* Cu3 Mg2 Pd1 (P6_3/mmc): ML-r2SCAN plasma energy 6.0 eV